Output of a DFT surrogate.

[ML-r2SCAN] Ce2ZrCu2 in P4/mbm: predicted energy band gap = 0.00 eV
[ML-r2SCAN] Li2YCu2Te4 in P-3m1: predicted energy band gap = 0.00 eV
[ML-r2SCAN+rVV10] MgBe8P6 in P2/m: predicted energy band gap = 0.89 eV
[ML-r2SCAN+rVV10] MnAsSe4 in C2/m: predicted energy band gap = 0.00 eV
[ML-r2SCAN] Nb2ZnAgSbP2 in P-4: predicted energy band gap = 0.00 eV
[ML-r2SCAN] GeCu3S4 in C2: predicted energy band gap = 0.00 eV
[ML-r2SCAN] Cu8In3Sn in R3m: predicted energy band gap = 0.00 eV
[ML-r2SCAN+rVV10] GaHfAsO6 in C2/c: predicted energy band gap = 3.14 eV
[ML-r2SCAN] Ag4Cd2In3 in Cm: predicted energy band gap = 0.00 eV
[ML-r2SCAN] BaRh4P2 in P42/mnm: predicted energy band gap = 0.00 eV
[ML-r2SCAN] Zr4AsN3 in P63/mmc: predicted energy band gap = 0.00 eV
[ML-r2SCAN] Sr2ZnSi3 in Fmmm: predicted energy band gap = 0.00 eV
[ML-r2SCAN] MnPd3O8 in R-3m: predicted energy band gap = 1.53 eV
[ML-r2SCAN] RbAsMoO6 in Ima2: predicted energy band gap = 2.61 eV
[ML-r2SCAN+rVV10] FrKLi4As2F12 in P-62c: predicted energy band gap = 5.50 eV
[ML-r2SCAN] ZnWO3 in Fddd: predicted energy band gap = 0.35 eV